A fitted model's guesses for materials that may not exist.

a-Si-Ba-B-O-N (cation ratio Si:Ba:B = 68:29:3, N/(N+O) = 0.14) by ML-r²SCAN+rVV10 (remark: a learned potential made the glass) → formation energy relative to the pure elements -2.81 eV atom⁻¹
amorphous Zn69Ga17In8Sn6 oxide by ML-r²SCAN+rVV10 (remark: a learned potential made the glass) → tensile modulus 99 GPa
ScMnCu2Ir2 (P-3m1) by ML-DFT (r2SCAN) → free-carrier plasma frequency 3.58 eV
Mn2FeGe3 (Cmmm), (010) facet by ML-DFT (r2SCAN) → work function 4.36 eV
C2H3N (Pna2_1), point defect V_N by ML-hybrid DFT (HSE06) (remark: further charges may be stable) → E(0/-) - E_VBM 4.95 eV
SnS2(0001) covered by CsO(010) by ML-r²SCAN+rVV10 with HSE06 band edges → hole barrier from CsO into SnS2 1.41 eV
Ca2YGa3HfSi2O14 (C2) by ML-hybrid DFT (HSE06) (remark: without LO-TO splitting) → maximum zone-center phonon frequency (no LO-TO splitting) 1000 cm⁻¹
TmIn3Al8P12 (P1) by ML-r²SCAN+rVV10 (remark: without LO-TO splitting) → maximum zone-center phonon frequency (no LO-TO splitting) 449 cm⁻¹